Crystal  Space group  Case  Functional  Remark  Result
ordered AgGa<sub>0.5</sub>Al<sub>0.5</sub>S<sub>2</sub>  No. 82  nitrogen-on-sulfur substitution, in the growth regime where the defect forms most readily  ML-r²SCAN with HSE06 band edges  further charges may be stable  formation energy ΔE<sub>f</sub> with the Fermi level at the center of the bandgap 2.3 eV
Sr<sub>5</sub>Zn<sub>3</sub>SiO<sub>10</sub>  No. 2  lanthanum-on-strontium substitution, in the growth regime where the defect forms most readily  ML-r²SCAN with HSE06 band edges  further charges may be stable  formation energy ΔE<sub>f</sub> with the Fermi level at the center of the bandgap -0.4 eV
Sb<sub>2</sub>Te<sub>3</sub>  No. 166  iodine-on-tellurium substitution, in the growth regime where the defect forms most readily  ML-r²SCAN+rVV10 with HSE06 band edges  further charges may be stable  formation energy ΔE<sub>f</sub> with the Fermi level at the center of the bandgap 1.0 eV
ordered Mg<sub>0.5</sub>Zn<sub>0.5</sub>GeP<sub>2</sub>  No. 82  magnesium-on-zinc antisite, in the growth regime where the defect forms most readily  ML-r²SCAN with HSE06 band edges  further charges may be stable  formation energy ΔE<sub>f</sub> with the Fermi level at the center of the bandgap 0.0 eV
Ca<sub>4</sub>PBr<sub>5</sub>  No. 12  silver-on-calcium substitution  an ML model of the study of a defect (r²SCAN+rVV10, against HSE06's band edges, with one trapped carrier's self-interaction removed)  further charges may be stable  defect formation energy E<sub>f</sub> (E<sub>F</sub> at midgap, most favorable chemical potentials) 0.9 eV
Cu<sub>2</sub>SiS<sub>3</sub>  No. 9  nitrogen-on-sulfur substitution, in the growth regime where the defect forms most readily  ML-r²SCAN with HSE06 band edges  further charges may be stable  formation energy ΔE<sub>f</sub> with the Fermi level at the center of the bandgap 1.3 eV
CdTe  No. 216  praseodymium-on-cadmium substitution, in the growth regime where the defect forms most readily  ML-r²SCAN+rVV10 with HSE06 band edges  further charges may be stable  formation energy ΔE<sub>f</sub> with the Fermi level at the center of the bandgap 1.1 eV
Sn2O3  R-3  interstitial H  an ML model of the study of a defect (r²SCAN+rVV10, against HSE06's band edges)  further charges may be stable  defect formation energy E<sub>f</sub> (E<sub>F</sub> at midgap, most favorable chemical potentials) 1.5 eV
AgBO<sub>2</sub>  No. 9  magnesium-on-boron substitution  an ML model of the study of a defect (r²SCAN, against HSE06's band edges)  further charges may be stable  defect formation energy E<sub>f</sub> (E<sub>F</sub> at midgap, most favorable chemical potentials) 1.0 eV
As<sub>2</sub>O<sub>7</sub>  No. 14  nitrogen-on-oxygen substitution, in the growth regime where the defect forms most readily  ML-r²SCAN+rVV10 with HSE06 band edges  further charges may be stable  formation energy ΔE<sub>f</sub> with the Fermi level at the center of the bandgap 4.1 eV
LaAlCu2Se4  P4/mmm  P on Se's site, in the growth that favours it most  ML-r²SCAN+rVV10 with HSE06 band edges  further charges may be stable  formation energy ΔE<sub>f</sub> with the Fermi level at the center of the bandgap 1.1 eV
SiO<sub>2</sub>  No. 15  interstitial carbon, in the growth regime where the defect forms most readily  ML-r²SCAN with HSE06 band edges  further charges may be stable  formation energy ΔE<sub>f</sub> with the Fermi level at the center of the bandgap 5.7 eV